Estimates for ideal, clean interfaces

| Crystal | Method | Remark | Result |
|---|---|---|---|
| MgTiO3 (01-12) covered by AlGa3N4 (010) [wurtzite (11-20)] | ML-predicted r²SCAN+rVV10 | - | interface separation energy 2.77 J m-2 |
| Ba2BiSbO6 (0001) covered by In (101) | ML-predicted r²SCAN+rVV10 | this method failed a lab check: work of separation | interface separation energy 0.96 J m-2 |
| SiGe (110) covered by YMg (110) | ML-predicted r²SCAN+rVV10 | this method failed a lab check: work of separation | interface separation energy 2.84 J m-2 |
| Ca(001) on LiAlO2(100) (γ-LiAlO2 structure) | ML-predicted r²SCAN+rVV10 | this method failed a lab check: a work of adhesion's change between two substrates | work of interfacial separation per unit area 0.49 J m-2 |
| YCo5 (0001) covered by YPt3 (100) | ML-predicted r²SCAN+rVV10 | - | interface separation energy 4.13 J m-2 |
| ZnTe (100) covered by Pt2Si (100) | ML-predicted r²SCAN+rVV10 | this method failed a lab check: work of separation | interface separation energy 1.29 J m-2 |
| Gd2BiO2 (001) covered by ThTe (111) | ML-predicted r²SCAN+rVV10 | - | interface separation energy 2.43 J m-2 |
| Cu3Au (100) covered by Mg (0001) | ML-predicted r²SCAN+rVV10 | - | interface separation energy 2.56 J m-2 |
| Cr2O3 (01-12) covered by Mo5Si3 (101) | ML-predicted r²SCAN+rVV10 | this method failed a lab check: work of separation | interface separation energy 2.57 J m-2 |
| trigonal SiO2 (10-11) covered by AgYTe2 (001) | ML-predicted r²SCAN+rVV10 | - | interface separation energy 1.5 J m-2 |
| 6H SiC(10-10) on Pnma YCuS2(100) | ML-predicted r²SCAN+rVV10 | - | interface separation energy 1.52 J m-2 |
| TaAs2 (20-1) covered by Pt2Si (112) | ML-predicted r²SCAN+rVV10 | - | interface separation energy 2.21 J m-2 |